Estimates, from a fitted model

Columns: ML-estimated bandgap [eV]; ML-estimated melting point [K]
Ba₃Se₃ClO₈: 4.5, 1200
Nb₂Tb₂PbO₉: 3.7, 1800
Bi₁.₉Sb₀.₁Te₃: 0.17, 860
Ba₂GaNbO₆: 3.7, 2100
As₂PtS₆: 1.3, 840
CoPb₆S₇Br: 1.1, 1100
Cd₂As₃Cl: 1.5, 920
CeGa₃SnS₇: 2.4, 1300
CaTiSe₃: 0.34, 1300
C0.97O0.03F [Fm-3m]: 3.6, 420
CsCu₃S₂: 1.6, 1100
TlGdTe₁.₉S₀.₁: 1.0, 1400
LiAlCl14: 3.4, 250
Rb₂Te₀.₂Sn₀.₈Cl₆: 3.3, 820
K₂Co₀.₉₇Cu₀.₀₃O₂: 2.1, 1100
Al₀.₂In₀.₈Sb: 0.55, 880
Ce₄S₁₀FeSb₂: 1.2, 1500
HfSeO4 [Pnma]: 5.0, 1500
Pb3O3.8Ir0.2: 1.6, 970
Ga₇Sb₃As₄: 0.78, 1100
Rb₂.₁Cs₀.₉TlCl₆ [P2₁/c]: 3.2, 760
CdO0.89F0.11: 2.7, 1500
Al₀.₀₀₆Fe₀.₁₉O₂Sc₀.₀₂₄V₀.₈₄: 1.4, 1500
Sr₃Mn₂Ca₂S₂O₅: 2.4, 1900